{"compound": "V3Si on CdZnTe2(110)", "method": "ML-r²SCAN", "interfacial energy per unit area (γ_int) [J/m²]": 1.31}
{"compound": "Cr3Ga on Si(001)", "method": "ML-r²SCAN", "interfacial energy per unit area (γ_int) [J/m²]": 1.35}
{"compound": "ZrW2 contact to Ga2AsP(110)", "method": "ML-r²SCAN", "interfacial energy per unit area (γ_int) [J/m²]": 0.19}
{"compound": "RhSi on AlSb(110)", "method": "ML-r²SCAN", "interfacial energy per unit area (γ_int) [J/m²]": 0.78}
{"compound": "CaAl2 contact to 6H-SiC(0001)", "method": "ML-r²SCAN", "interfacial energy per unit area (γ_int) [J/m²]": 1.47}
{"compound": "ZrCr2 contact to InGaAs2(110)", "method": "ML-r²SCAN", "interfacial energy per unit area (γ_int) [J/m²]": -0.03}
{"compound": "ScSb on InAlP2(001)", "method": "ML-r²SCAN", "interfacial energy per unit area (γ_int) [J/m²]": 0.07}
{"compound": "NbPtSi contact to InAlP2(110)", "method": "ML-r²SCAN", "interfacial energy per unit area (γ_int) [J/m²]": 1.18}
{"compound": "PtTe2 contact to ZnO(000-1)", "method": "ML-r²SCAN", "interfacial energy per unit area (γ_int) [J/m²]": 1.12}
{"compound": "ScAl3 contact to CdSe(000-1)", "method": "ML-r²SCAN", "interfacial energy per unit area (γ_int) [J/m²]": -0.25}
{"compound": "CuAl contact to c-BN(001)", "method": "ML-r²SCAN", "interfacial energy per unit area (γ_int) [J/m²]": 3.20}
{"compound": "CrSi contact to Si(001), with Ga segregation", "method": "ML-r²SCAN", "interfacial energy per unit area (γ_int) [J/m²]": 1.62}
{"compound": "ZrZn2 contact to Si(110), with Se segregation", "method": "ML-r²SCAN", "interfacial energy per unit area (γ_int) [J/m²]": 0.18}
{"compound": "ErH2 contact to BeTe(110)", "method": "ML-r²SCAN", "interfacial energy per unit area (γ_int) [J/m²]": -0.04}
{"compound": "TaGe2 contact to AlN(10-10)", "method": "ML-r²SCAN", "interfacial energy per unit area (γ_int) [J/m²]": 2.40}
{"compound": "WIr3 contact to AlN(10-10)", "method": "ML-r²SCAN", "interfacial energy per unit area (γ_int) [J/m²]": 3.01}
{"compound": "Pd5B2 contact to InP(001)", "method": "ML-r²SCAN", "interfacial energy per unit area (γ_int) [J/m²]": 0.43}
{"compound": "HfNi2Si2 contact to AlGaN2(0001)", "method": "ML-r²SCAN", "interfacial energy per unit area (γ_int) [J/m²]": 0.37}
{"compound": "TiSi contact to BAs(110)", "method": "ML-r²SCAN", "interfacial energy per unit area (γ_int) [J/m²]": 1.05}
{"compound": "Cr3Ge contact to GaP(001)", "method": "ML-r²SCAN", "interfacial energy per unit area (γ_int) [J/m²]": 1.52}
{"compound": "MoIr contact to AlGaSb2(001)", "method": "ML-r²SCAN", "interfacial energy per unit area (γ_int) [J/m²]": 0.83}
{"compound": "PdTe2 on Cd2SeTe(110)", "method": "ML-r²SCAN", "interfacial energy per unit area (γ_int) [J/m²]": 0.58}
{"compound": "MoNi4 contact to AlSb(110)", "method": "ML-r²SCAN", "interfacial energy per unit area (γ_int) [J/m²]": 0.44}
{"compound": "Ho contact to 4H-SiC(0001)", "method": "ML-r²SCAN", "interfacial energy per unit area (γ_int) [J/m²]": 0.67}